triclinic Sc₈Ga₃ (P1̄, no. 2)
functional: ML-DFT-r2SCAN
mean sound speed: 3.3 km/s

rhombohedral Ba₂PtSnO₆ (R3̄m, no. 166)
functional: ML-DFT-r2SCAN
mean sound speed: 3.0 km/s

Ag2AuZrSe4 (I-42m)
functional: ML-DFT-r2SCAN
mean sound speed: 1.2 km/s

hexagonal Mn₅Ga₆Ge₆Ir₁₉ (P6̄2m, no. 189)
functional: ML-DFT-r2SCAN
mean sound speed: 2.6 km/s

hexagonal TaGa₂CuSe₃S₂ (P6₃/mmc, no. 194)
functional: ML-r²SCAN+rVV10
mean sound speed: 2.2 km/s

monoclinic K₄CaCr₂Ge₄O₁₇ (P2₁/c, no. 14)
functional: ML-DFT-r2SCAN
mean sound speed: 2.8 km/s

tetragonal LaVRu (P4/nmm, no. 129)
functional: ML-DFT-r2SCAN
mean sound speed: 1.7 km/s

trigonal Zn₂Lu₂Se₃S₂ (P3̄m1, no. 164)
functional: ML-r²SCAN+rVV10
mean sound speed: 2.2 km/s

orthorhombic PtCoMg (Cmcm, no. 63)
functional: ML-DFT-r2SCAN
mean sound speed: 2.7 km/s

tetragonal Sc₅Ru₂Au (I4/mcm, no. 140)
functional: ML-DFT-r2SCAN
mean sound speed: 2.1 km/s

tetragonal Ba₂MnZn₂Ge₂O₂ (I4/mmm, no. 139)
functional: ML-DFT-r2SCAN
mean sound speed: 2.9 km/s

Ba2NiIr3Al4 (P-4m2)
functional: ML-DFT-r2SCAN
mean sound speed: 2.1 km/s

marcasite-type OsTe₂
functional: ML-DFT-r2SCAN
mean sound speed: 3.1 km/s

monoclinic Tl₂WO₆ (P2₁/c, no. 14)
functional: ML-DFT-r2SCAN
mean sound speed: 2.1 km/s

tetragonal Li₆TaNbTe₈ (P4̄m2, no. 115)
functional: ML-DFT-r2SCAN
mean sound speed: 1.3 km/s

orthorhombic Mg₄₀BeCd₇N₃₂ (Fmm2, no. 42)
functional: ML-DFT-r2SCAN
mean sound speed: 4.9 km/s

SrVPd2Ga4 (R-3m)
functional: ML-DFT-r2SCAN
mean sound speed: 2.5 km/s

tetragonal LaY₄Mg₅ (P4/mmm, no. 123)
functional: ML-DFT-r2SCAN
mean sound speed: 2.9 km/s

trigonal K₃DyV₂O₈ (P3̄m1, no. 164)
functional: ML-DFT-r2SCAN
mean sound speed: 3.0 km/s

orthorhombic GaSn (Pnma, no. 62)
functional: ML-DFT-r2SCAN
mean sound speed: 2.1 km/s

CaI2 (Ibam)
functional: ML-r²SCAN+rVV10
mean sound speed: 1.4 km/s

tetragonal ScMn₂Rh₉ (P4/mmm, no. 123)
functional: ML-DFT-r2SCAN
mean sound speed: 3.5 km/s

tetragonal Sr₂MnPd₃As₄ (P4̄m2, no. 115)
functional: ML-DFT-r2SCAN
mean sound speed: 2.4 km/s

tetragonal LaYAuZn (P4mm, no. 99)
functional: ML-DFT-r2SCAN
mean sound speed: 2.1 km/s

orthorhombic Zr₆SeC₄ (Cmcm, no. 63)
functional: ML-DFT-r2SCAN
mean sound speed: 4.7 km/s

tetragonal TcTi₄Ga₅ (I4/mcm, no. 140)
functional: ML-DFT-r2SCAN
mean sound speed: 3.6 km/s

cubic Zn₇MnIn₁₆O₃₂ (P4̄3m, no. 215)
functional: ML-DFT-r2SCAN
mean sound speed: 3.3 km/s

orthorhombic Ba₅Ca₂Y₃Sc₂Te₄Se₁₀ (Cmc2₁, no. 36)
functional: ML-r²SCAN+rVV10
mean sound speed: 2.5 km/s

Ba3CaGeN4 (Pnna)
functional: ML-DFT-r2SCAN
mean sound speed: 2.5 km/s

orthorhombic BiSePtMg (Cmm2, no. 35)
functional: ML-DFT-r2SCAN
mean sound speed: 1.6 km/s

Y4ZnTe2Se (P2/m)
functional: ML-r²SCAN+rVV10
mean sound speed: 2.8 km/s

orthorhombic La₃Mg₅ (Cmmm, no. 65)
functional: ML-DFT-r2SCAN
mean sound speed: 2.5 km/s